formula, symmetry, method, resistivity–mean free path product along the worst axis [×10⁻¹⁶ Ω m²]
Ba₇Ga(BeO₃)₆, "R3̄, #148", ML-DFT-r2SCAN, 158